tetragonal Sr2Co3Ga4Ge in P-4m2 by ML-DFT-r2SCAN → volumetric mass density 6.28 g/cm3
Ti3Sb2O11 in C2 by ML-r²SCAN+U → volumetric mass density 5.17 g/cm3
monoclinic LaGaN2 in P21/c by ML-DFT-r2SCAN → volumetric mass density 6.56 g/cm3
orthorhombic MgRhSn2 in Cmce by ML-DFT-r2SCAN → volumetric mass density 7.50 g/cm3
triclinic Ca8ZrTi3O13 in P1 by ML-r²SCAN+U → volumetric mass density 3.93 g/cm3
rhombohedral potassium tetrabromogallate in R3c by ML-r²SCAN+rVV10 → volumetric mass density 3.51 g/cm3
Ni5SnP2 in I4/mmm by ML-r²SCAN+rVV10 → volumetric mass density 7.73 g/cm3
orthorhombic Ba4TeS3 in Cmmm by ML-r²SCAN+rVV10 → volumetric mass density 4.56 g/cm3